Estimates from a network trained on simulations

ML-r2SCAN meta-GGA predicts that a-Al<sub>2</sub>O<sub>3</sub>-Y<sub>2</sub>O<sub>3</sub> (molar ratio 72:28) (remark: a learned potential made the glass) has a static dielectric constant of 11.3.

ML-r2SCAN+rVV10 predicts that Cmcm YSi(111) on P-3m1 CaZn2As2(10-11) (remark: this method failed a lab check) has a work of separation of 1.04 J/m².

ML-r2SCAN+rVV10 gives a stack of two TaFe<sub>2</sub>Te<sub>3</sub> monolayers (remark: this method failed a lab check) a work of separation of 0.340 J/m².

ML-r2SCAN meta-GGA predicts that ZnGeF<sub>4</sub> (space group P2<sub>1</sub>/c, monoclinic) has a shear modulus of 16.9 GPa.

ML-r2SCAN meta-GGA gives titanium indium carbide (Ti<sub>9</sub>In<sub>3</sub>C<sub>2</sub>) (space group P-3m1, trigonal) a predicted band gap of 0.00 eV.

ML-DFT (PBEsol) gives a (10-11) slab of zirconium beryllium gold germanide (Zr<sub>4</sub>Be<sub>4</sub>AuGe<sub>3</sub>) (space group P-6m2, hexagonal) a surface energy of 2.18 J/m².

an ML model of a learned potential predicts that a-Ta<sub>2</sub>O<sub>5</sub>-SiO<sub>2</sub>-MgO-Sc<sub>2</sub>O<sub>3</sub> (molar ratio 29.3:42.2:21.8:6.8) has a density of 5.00 g/cm³.

ML-HSE06+SOC predicts that the interface of In<sub>0.8125</sub>Al<sub>0.1875</sub>As<sub>0.125</sub>P<sub>0.875</sub> with Al<sub>0.5625</sub>Ga<sub>0.4375</sub>As<sub>0.25</sub>Sb<sub>0.75</sub>, strained to InAs (001) (remark: this method failed a lab check) has an electron barrier from the first layer into the second of 0.63 eV.